# Estimates from a network trained on simulations for materials that may not exist

[ML-r2SCAN+rVV10] two-layer Cr(OH)2 slab (remark: this method failed a lab check): work of separation = 0.701 J/m^2
[ML-r2SCAN+U+rVV10] HfZr2O6 (hafnium zirconium oxide) [Pbca], (001) facet: ionization energy = 7.46 eV
[ML-r2SCAN] AlAs4CsSi3 [P-1], temperature: 300: average lattice thermal conductivity κL at room temperature without isotope scattering (Boltzmann transport equation, r2SCAN) = 2.86 W/mK
[ML-r2SCAN] AlGaS2Se2Sr [Cmc21], at 300 kelvin: lattice thermal conductivity without isotope scattering = 2.28 W/mK
[ML-r2SCAN] CaSnCl6 [R-3]: ε_inf = 2.98
[ML-r2SCAN with hybrid band edges] NdN0.14O1.29/4H-SiC interface (remark: a learned potential made the glass; this method failed a lab check; 4f levels left out): CBO (Nd1O1.29N0.14 minus 4H-SiC) = -0.24 eV
[ML-r2SCAN] Na3Y3PaS8 [R-3m]: average lattice thermal conductivity κL at room temperature without isotope scattering (Boltzmann transport equation, r2SCAN) = 2.59 W/mK
[ML-r2SCAN with hybrid band edges] N0.6Hf0.4O2.3/GaN interface (remark: a learned potential made the glass; this method failed a lab check): CBO (N0.6Hf0.4O2.3 minus GaN) = 2.02 eV
[ML-PBEsol] SrAl2 intermetallic [Fd-3m]: electrical resistivity at 300 K = 16.5 micro-ohm cm
[ML-r2SCAN] HgK4O2Se(2-11) surface [P-1]: ionization energy = 3.17 eV
[ML-r2SCAN+rVV10] AgAsP2Se6 [P-31c] (remark: without LO-TO splitting): highest Γ-point phonon frequency = 473 cm⁻¹
[ML-r2SCAN] amorphous Nb68Zr23Ge9 oxide (remark: a learned potential made the glass): DC dielectric constant = 20.8
[ML-r2SCAN+rVV10] IrPS4 [C222]: electron effective mass m* = 0.88 m_0
[ML-r2SCAN] amorphous aluminum strontium oxynitride (Sr/(Al+Sr) = 0.06, N/(N+O) = 0.3) (remark: a learned potential made the glass): DC dielectric constant = 9.4
[ML-r2SCAN] ZrO2–Al2O3–HfO2–SiO2 glass (32.6 mol% ZrO2, 16.3 mol% Al2O3, 30.2 mol% HfO2, 20.9 mol% SiO2) (remark: a learned potential made the glass): DC dielectric constant = 13.7
[ML-r2SCAN+U+rVV10] Ca2ZrWO6 (calcium zirconium tungsten oxide) [P21/c]: modulus of rigidity = 80 GPa